However they are worded, all statements below give machine-learned estimates of the named method's results, not calculations or measurements. Some random noise has been added.

Based on ML-r²SCAN, the relaxed film-substrate work of separation for an interface holding chromium at a coverage of 0.50 ML between RuAl(110) and NbB(111) (remark: not checked against measurements) is estimated at 3.98 J/m2.
The ML-r²SCAN value of the relaxed interfacial work of separation for an overlayer of RuAl(110) on SrHfO3(001) with sulfur impurities at 1.1e15 cm⁻² at the buried interface (remark: not checked against measurements) is 0.0 J/m2.
Going by ML-r2SCAN+rVV10, the relaxed work of adhesion for the NiAl(110)/N-terminated tungsten carbide-type TaN(10-12) interface with 13.2 atoms/nm² of carbon (remark: this method has passed no lab check, and failed one on pairs that react) should be about 1.4 J/m2.
For Al3Sc(111) deposited over sulfur impurities at 5.2e14 cm⁻² on C54-type TiSi2(111) (remark: not checked against measurements), we find the ML-r²SCAN interfacial work of separation (both surfaces relaxed, impurity retained by the one that binds it more strongly) to be about 0.8 J/m2.
For a film of Sn(100) on corundum-type Al2O3(0001) with 11.1 atoms of boron per square nanometre at the interface (remark: not checked against measurements), we find the ML-r²SCAN work of separation to be 0.81 J/m2.
Modelling the TiAl(101)-on-CaZrO3(001) interface carrying nitrogen at an areal density of 9.8 nm^-2 (remark: not checked against measurements) with ML-r²SCAN, one finds that the relaxed separation energy per unit area is 1.34 J/m2.
